## L12 ThRh$_3$(100) covered by monoclinic Zn$_3$Mo$_2$O$_9$(101), fit 2
ML-r2SCAN+rVV10 results
remark: this method failed a lab check
work of interfacial separation: 2.0 J/m^2

## hexagonal TaB$_2$(10-11) covered by face-centered cubic Pd(111)
ML-r2SCAN+rVV10 results
remark: this method failed a lab check
work of interfacial separation: 3.9 J/m^2

## cubic NiAl(110) covered by face-centered cubic Pb(111)
ML-r2SCAN+rVV10 results
remark: this method failed a lab check
work of interfacial separation: 1.5 J/m^2

## low-BaSi$_2$O$_5$(100) covered by rhombohedral KHoS$_2$(0001)
ML-r2SCAN+rVV10 results
remark: this method failed a lab check
work of interfacial separation: 0.8 J/m^2

## Fm-3m Au(111) on Fm-3m NaCl(110)
ML-r2SCAN+rVV10 results
remark: this method failed a lab check
work of interfacial separation: 0.5 J/m^2

## low-BaSi$_2$O$_5$(100) covered by monoclinic SrGeO$_3$(11-1)
ML-r2SCAN+rVV10 results
remark: this method failed a lab check
work of interfacial separation: 0.6 J/m^2

## cubic RuGe(100) covered by face-centered cubic Al(111)
ML-r2SCAN+rVV10 results
remark: this method failed a lab check
work of interfacial separation: 3.1 J/m^2

## cubic GaAs(110) covered by cubic K$_2$O(110)
ML-r2SCAN+rVV10 results
remark: this method failed a lab check
work of interfacial separation: 1.2 J/m^2

## hexagonal MoTe$_2$(0001) covered by ε-Ni$_3$N(0001)
ML-r2SCAN+rVV10 results
remark: this method failed a lab check
work of interfacial separation: 1.4 J/m^2

## cubic Mg$_3$P$_2$(110) covered by trigonal Tm$_2$O$_2$S(0001)
ML-r2SCAN+rVV10 results
remark: this method failed a lab check
work of interfacial separation: 0.9 J/m^2

## tetragonal CuAl$_2$(110) covered by cubic RbCl(100)
ML-r2SCAN+rVV10 results
remark: this method failed a lab check
work of interfacial separation: 0.4 J/m^2

## tetragonal LaOBr(001) covered by tetragonal Nb$_5$Te$_4$(100)
ML-r2SCAN+rVV10 results
remark: this method failed a lab check
work of interfacial separation: 0.1 J/m^2